These calculated values have been blurred a little, so none is exact

4H-silicon carbide, complex of a carbon antisite on the silicon site and a vanadium atom occupying a silicon lattice site | approximate DFT-HSE06 | transition level above valence band (0/-1): 1.93 eV
polar orthorhombic hafnium oxide [Pca2₁], silicon-tantalum pair (Si_Hf–Ta_Hf) | approximate DFT-HSE06 | transition level above valence band (+1/-1): 5.41 eV